Estimated by a model fitted to DFT

Cu(100) deposited on TiSi₂(010) [Cmcm] by ML-estimated r2SCAN+rVV10 -> ideal work of separation 4.1 J m-2
Ru(101̄1) deposited on hexagonal CuAlO₂(112̄0) by ML-estimated r2SCAN+rVV10 (remark: this method failed a lab check: work of separation) -> ideal work of separation 1.91 J m-2
LaS(100) deposited on TlInTe₂(110) by ML-estimated r2SCAN+rVV10 (remark: this method failed a lab check: work of separation) -> ideal work of separation 1.23 J m-2
Tc(101̄0) deposited on GaP(100) by ML-estimated r2SCAN+rVV10 (remark: this method failed a lab check: work of separation) -> ideal work of separation 3.33 J m-2
Pbam Y4C5(110) on Pnma SrCaSn(100) by ML-estimated r2SCAN+rVV10 (remark: this method failed a lab check: work of separation) -> ideal work of separation 1.15 J m-2
Zn(101̄0) deposited on BeO(101̄0) by ML-estimated r2SCAN+rVV10 (remark: this method failed a lab check: work of separation) -> ideal work of separation 0.57 J m-2
InP(111)A deposited on ZnPdF₆(0001) by ML-estimated r2SCAN+rVV10 -> ideal work of separation 2.65 J m-2
TlBiTe₂(101̄4) deposited on HfSe₃(001) by ML-estimated r2SCAN+rVV10 -> ideal work of separation 0.35 J m-2
Nb(110) deposited on OsSi(100) by ML-estimated r2SCAN+rVV10 (remark: this method failed a lab check: work of separation) -> ideal work of separation 5.25 J m-2
Sr₂NBr(101̄4) deposited on LaSeF(101̄0) by ML-estimated r2SCAN+rVV10 -> ideal work of separation 0.75 J m-2
Pd(110) deposited on VB(010) by ML-estimated r2SCAN+rVV10 -> ideal work of separation 4.68 J m-2
Pt(111) deposited on matlockite-type BiOCl(001) by ML-estimated r2SCAN+rVV10 (remark: this method failed a lab check: a work of adhesion's change between two substrates) -> ideal work of separation 0.47 J m-2
Hf(101̄0) deposited on Al(111) by ML-estimated r2SCAN+rVV10 -> ideal work of separation 3.18 J m-2
P-3m1 Ta2C(0001) on Pmmn Cu3Al(001) by ML-estimated r2SCAN+rVV10 -> ideal work of separation 4.23 J m-2
Tc(0001) deposited on Ti₂AlC(0001) by ML-estimated r2SCAN+rVV10 -> ideal work of separation 5.17 J m-2
Ac(100) deposited on Th₃N₄(0001) by ML-estimated r2SCAN+rVV10 (remark: this method failed a lab check: work of separation) -> ideal work of separation 1.62 J m-2